Rough figures, taken from calculations and perturbed at random

approximate r²SCAN gives Zn_i diffusion in rhombohedral YOF (yttrium oxide fluoride) (R-3m) (rhombohedral, neutral charge state) a migration barrier in the (0 0 1) plane of 0.88 eV.
approximate r²SCAN gives P_i diffusion in hexagonal BeO (beryllia) (P63mc) (wurtzite, 5+ charge state) (remark: In r2SCAN another form that isn't compact lies up to 0.1 eV below the one that the barrier counts from) a migration barrier in the (0 0 1) plane of 3.19 eV.
approximate r²SCAN predicts that vacancy-assisted diffusion of substitutional lanthanum on boron sites in cubic BAs (boron monoarsenide) (F-43m) (zinc-blende, 3- charge state) has a three-dimensional migration energy of 3.23 eV.
approximate HSE06 predicts that Pt_i diffusion in GaN (gallium(III) nitride) (neutral charge state) has a migration barrier in the (0 0 1) plane of 1.17 eV.